Output of a DFT surrogate for possibly hypothetical materials

| Formula | Space group | Theory | Remark | Result |
|---|---|---|---|---|
| Mg₀.₂₅Zn₀.₇₅O–In₀.₀₆₂₅Ga₀.₉₃₇₅N heterointerface (substrate: GaN(101̄0)) | - | ML-HSE06+SOC | this method failed a lab check | conduction band step from Mg₀.₂₅Zn₀.₇₅O to In₀.₀₆₂₅Ga₀.₉₃₇₅N -0.12 eV |
| HfSn on H-terminated diamond(111) | - | ML-r2SCAN with HSE06 band edges | this method failed a lab check | n-type Schottky barrier height 4.79 eV |
| In₂CTe | I4̄2d, no. 122 | ML-r²SCAN | - | modulus of rigidity 34.4 GPa |
| YSbBr₃ | P3̄, no. 147 | ML-r2SCAN+rVV10 | without LO-TO splitting | highest-frequency Γ mode without LO–TO splitting 229 cm^-1 |